Machine-learning estimates, not calculations

ZnSe in F-43m, La migration by the vacancy mechanism, zinc-blende, on Zn's site, paired with a vacancy of Zn, charge -1
functional: ML-r2SCAN
migration barrier: 1.87 eV

orthorhombic disilicon dinitride oxide, interstitial Cu (Cu<sub>i</sub>) diffusion, q=+2
functional: estimated r2SCAN
migration barrier: 0.43 eV

monoclinic zirconium(IV) oxide, diffusion of Zr-site Fe via Zr vacancies, q=-5
functional: ML-r2SCAN
migration barrier: 2.16 eV

rhombohedral lanthanum aluminium oxide, interstitial Sb (Sb<sub>i</sub>) diffusion, q=+3
functional: ML-r2SCAN
migration barrier: 1.79 eV

bulk 2H-tungsten(IV) selenide, interstitial Sc (Sc<sub>i</sub>) diffusion, q=+1
functional: ML-predicted r2SCAN
migration barrier: 1.41 eV

zinc-blende indium monophosphide, interstitial Nb (Nb<sub>i</sub>) diffusion, q=+5
functional: ML-estimated HSE06
migration barrier: 2.64 eV

SiC in P63mc, S migration by the interstitial mechanism, 4H, charge -2
functional: ML-estimated r2SCAN
migration barrier: 1.7 eV

β-trisilicon tetranitride, interstitial Sb (Sb<sub>i</sub>) diffusion, q=0
functional: estimated r2SCAN
migration barrier: 0.28 eV